Estimates, from a fitted model

# ML-estimated work function [eV]; ML-estimated volume per atom [Å³]; ML-estimated thermal expansion coefficient [10⁻⁶/K]
SrNi6: 3.75 13.95 13.2
Bi5Se8: 5.56 28.4 14.3
WMn2: 4.29 12.79 11.7
H2Se0.6S0.4: 4.70 15.78 24.8
Ni0.2Ge0.8: 4.67 16.61 15.4
Ce0.2Ca0.8B6: 2.60 10.10 5.1
SbTeCl: 5.17 30.3 22.3
orthorhombic ZnGeS2 (#62): 5.39 20.7 11.8